A fitted model's guesses for known or invented materials (not first-principles results):

Within ML-r2SCAN+rVV10 with HSE06 band edges, graphite/monolayer BiOCl (remark: this method failed a lab check) is found to have a barrier height ΦBn of -0.01 eV.
Within ML-r2SCAN+rVV10 with HSE06 band edges, Pd(111)/monolayer phosphorene (remark: this method failed a lab check) is found to have a barrier height ΦBn of 0.50 eV.
monolayer WSe2 on Au(100) was studied in ML-r2SCAN+rVV10 with HSE06 band edges (remark: this method failed a lab check), where its barrier height ΦBn equals 0.93 eV.
Within ML-r2SCAN+rVV10 with HSE06 band edges, Au(110)/monolayer SnO (remark: this method failed a lab check) is found to have a barrier height ΦBn of 1.60 eV.
Within ML-r2SCAN+rVV10 with HSE06 band edges, TaC(100)/monolayer ZrS3 (remark: this method failed a lab check) is found to have a barrier height ΦBn of 0.01 eV.
monolayer GeS on NiSi2(111) was studied in ML-r2SCAN+rVV10 with HSE06 band edges (remark: this method failed a lab check), where its barrier height ΦBn equals 1.12 eV.
Within ML-r2SCAN+rVV10 with HSE06 band edges, Ru(0001)/monolayer WSi2N4 (remark: this method failed a lab check) is found to have a barrier height ΦBn of 0.99 eV.
Pd(110)/monolayer PtTe2 was studied in ML-r2SCAN+rVV10 with HSE06 band edges (remark: this method failed a lab check), where its barrier height ΦBn equals 1.04 eV.
HfTe2/monolayer InSe was studied in ML-r2SCAN+rVV10 with HSE06 band edges (remark: this method failed a lab check), where its barrier height ΦBn equals 0.81 eV.
In(001)/monolayer PdSe2 was studied in ML-r2SCAN+rVV10 with HSE06 band edges (remark: this method failed a lab check), where its barrier height ΦBn equals 0.65 eV.
Ru(0001)/monolayer GeS was studied in ML-r2SCAN+rVV10 with HSE06 band edges (remark: this method failed a lab check), where its barrier height ΦBn equals 0.87 eV.
TiTe2/monolayer GeS was studied in ML-r2SCAN+rVV10 with HSE06 band edges (remark: this method failed a lab check), where its barrier height ΦBn equals 1.79 eV.
Within ML-r2SCAN+rVV10 with HSE06 band edges, TiN(110)/monolayer WSi2N4 (remark: this method failed a lab check) is found to have a barrier height ΦBn of 0.11 eV.
Fe(100)/monolayer MoS2 was studied in ML-r2SCAN+rVV10 with HSE06 band edges (remark: this method failed a lab check), where its barrier height ΦBn equals 0.55 eV.
Within ML-r2SCAN+rVV10 with HSE06 band edges, NiTe2/monolayer SnO (remark: this method failed a lab check) is found to have a barrier height ΦBn of 2.08 eV.
Within ML-r2SCAN+rVV10 with HSE06 band edges, monolayer Bi2Te3 on TiSe2 (remark: this method failed a lab check) is found to have a barrier height ΦBn of 0.26 eV.
Within ML-r2SCAN+rVV10 with HSE06 band edges, Cu(100)/monolayer WSSe (Se side down) (remark: this method failed a lab check) is found to have a barrier height ΦBn of 0.86 eV.
Ni(111)/monolayer HfSe2 was studied in ML-r2SCAN+rVV10 with HSE06 band edges (remark: this method failed a lab check), where its barrier height ΦBn equals 0.23 eV.
Ru(0001)/monolayer HfSe2 was studied in ML-r2SCAN+rVV10 with HSE06 band edges (remark: this method failed a lab check), where its barrier height ΦBn equals 0.26 eV.
Within ML-r2SCAN+rVV10 with HSE06 band edges, Ti(0001)/monolayer GaS (remark: this method failed a lab check) is found to have a barrier height ΦBn of 1.72 eV.
AuAl2(111)/monolayer ZrSe2 was studied in ML-r2SCAN+rVV10 with HSE06 band edges (remark: this method failed a lab check), where its barrier height ΦBn equals 0.25 eV.
NiSi2(111)/monolayer WSSe (Se side down) was studied in ML-r2SCAN+rVV10 with HSE06 band edges (remark: this method failed a lab check), where its barrier height ΦBn equals 1.13 eV.
Within ML-r2SCAN+rVV10 with HSE06 band edges, Ta2Se/monolayer MoS2 (remark: this method failed a lab check) is found to have a barrier height ΦBn of 0.15 eV.
Ga(010)/monolayer HfS2 was studied in ML-r2SCAN+rVV10 with HSE06 band edges (remark: this method failed a lab check), where its barrier height ΦBn equals 0.30 eV.